None of the values below was calculated or measured; each is a machine-learned estimate of what the named method would yield. Some random noise has been added.

For the Fe_i defect at the interface that Si(001) forms with Os (hcp) (remark: an idealized interface), the segregation energy expected from surrogate r2SCAN is -2.1 eV.
The surrogate HSE06 value of the binding energy (positive if bound) for neutral defects for the Ta_Si-Ag_Si complex in zinc-blende Si0.5Ge0.5 (ordered alloy) is about 1.4 eV.
For a system consisting of the complex formed when a single Co interstitial joins a single SV defect in diamond-cubic Ge (Fd-3m) (remark: all defects neutral), the surrogate HSE06 stepwise interstitial binding energy is 2.8 eV.
Surrogate HSE06 binding energy (positive if they attract) (between neutral defects) for a complex of an indium atom occupying a germanium lattice site and a sulfur atom occupying a silicon lattice site in zinc-blende Si0.5Ge0.5 (No. 216, alloy with ordered site occupancy): about 2.4 eV.
Note that the surrogate r²SCAN+rVV10 relaxed work of separation (cost per unit area of detaching the film, with the impurity on the more favourable face) for a layer of Re(0001) on a substrate of molybdenum disilicide-structured MoSi₂(001) with N at an areal density of 4.2 nm^-2 sandwiched between them (remark: this method has passed no lab check, and failed one on pairs that react) is 3.2 J m-2.
Property: binding energy (neutral pair from neutral constituents, isolated defects minus complex); system: a substitutional Ti impurity adjacent to vanadium at an interstitial site in diamond cubic silicon (Fd-3m, cubic); surrogate HSE06 value: 1.59 eV.
When substitutional Al on the Si site at the Si(111) face beneath a layer of W₅Si₃ (remark: an idealized interface) is treated with surrogate r2SCAN, the segregation energy (minimum dopant energy over interface sites minus its energy within the semiconductor) is -0.8 eV.
Based on surrogate r²SCAN+rVV10, the work of adhesion (energy per area to part the interface into relaxed surfaces, leaving the impurity where the energy is lower) for Rh(111) deposited over an amount of F equivalent to 1/3 ML on fluorite-structured ThO₂(111) (remark: this method failed a lab check: a work of adhesion's change between two substrates) is estimated at 1.71 J m-2.
